Throughout this document, values are a machine-learned model's estimates of what the named functional would produce, not calculations or measurements. Some random noise has been added.

The work of adhesion (energy per area to part the interface into relaxed surfaces, leaving the impurity where the energy is lower) obtained with surrogate r2SCAN meta-GGA for the La (111)/fluorite-structured CaF2 (110) stack with 3.2e14 B atoms per square centimetre between the layers (remark: not checked against measurements) is 0.9 J/m².
Our surrogate r2SCAN meta-GGA estimate of the work of separation (relaxed separated slabs minus the joined interface, per unit area, with the impurity on its preferred side) for TiN (001) deposited over F at a coverage of 0.60 ML on HfO2 (101) (tetragonal zirconia type) (remark: not checked against measurements) is 0.3 J/m².
Note that the surrogate HSE06 hybrid DFT trapping energy (energy released when the neutral cluster binds one more neutral interstitial) for the complex formed when interstitial Ag joins a complex of one vacancy and one N on adjoining lattice sites in Si (silicon) is 4.4 eV.
System: the vacancy-centred Se4V cluster in Si with interstitial S attached (remark: all defects neutral); functional: surrogate HSE06 hybrid DFT; binding energy of the added interstitial: about 1.1 eV.
We report the surrogate r2SCAN meta-GGA bulk-to-interface segregation energy for the CaGe (CrB type)/SiGe (001) heterointerface hosting Se on a host lattice site (remark: an idealized interface) as -1.4 eV.
Entry for As on O's site next to Sb on La's site in rhombohedral LaAlO3 (R-3c): surrogate HSE06 hybrid DFT binding energy (positive if they attract) (between neutral defects) = 4.24 eV.
We report the surrogate HSE06 hybrid DFT pair binding energy for neutral defects (positive means attraction) for the Mo-N pair (Mo_i–N_Si) in diamond cubic silicon (Fd-3m) as 1.8 eV.
Going by surrogate HSE06 hybrid DFT, the Eb (isolated defects minus complex) for neutral pair from neutral constituents for Zr on Si's site next to interstitial Cl in diamond cubic Si (Fd-3m) should be 2.67 eV.
For reference, the surrogate r2SCAN meta-GGA relaxed separation energy per unit area for Nb (110)/rock salt-structured TiN (001) with 13.4 atoms/nm² of N between film and substrate (remark: not checked against measurements) is about 0.6 J/m².
In surrogate HSE06 hybrid DFT, the E_b (positive means attraction) for neutral defects associated with the Ca_Ge–Feᵢ center in diamond-cubic Ge is 1.9 eV.
Modelling the O–In complex (O_i–In_Si) in zinc blende SiGe (atomically ordered alloy) with surrogate HSE06 hybrid DFT, one finds that the binding energy (positive if they attract) (between neutral defects) is about 0.7 eV.
Surrogate HSE06 hybrid DFT puts the pairing energy (neutral defects, positive means attraction) for the vacancy-nickel pair (V(La)–Ni(i)) in rhombohedral LaAlO3 (R-3c) at 6.8 eV.
Surrogate r²SCAN+rVV10 | W (110) in contact with δ-MoN-structured MoN (10-11) across an interface containing 1.2e15 Cl atoms per square centimetre (remark: this method has passed no lab check, and failed one on pairs that react) | relaxed adhesion energy (work per area to split the interface, minimized over which surface keeps the impurity) | about 1.5 J/m²
Within the surrogate r²SCAN+rVV10 approximation, the film-substrate work of separation (including relaxation, with the impurity remaining on the surface where it is more stable) for the Cu (111)-on-B-terminated CuAl2-structured Mo2B (001) interface carrying an amount of B equivalent to 0.48 ML (remark: this method has passed no lab check, and failed one on pairs that react) takes the value about 3.8 J/m².
The surrogate HSE06 hybrid DFT data give the binding energy Eb (positive if bound) for neutral defects for a La dopant on a Ga site paired with Ni at an interstitial site in 3C-GaP as 0.5 eV.
For a Fe interstitial defect next to P at the N position in boron nitride (BN) (F-43m, No. 216), surrogate HSE06 hybrid DFT gives the binding energy (positive if they attract) (between neutral defects) as 0.61 eV.
Within the surrogate HSE06 hybrid DFT approximation, the Eb for neutral defects (> 0 is attractive) for a chromium–chromium defect pair (Crᵢ–Crᵢ) in Si-I takes the value about 0.99 eV.
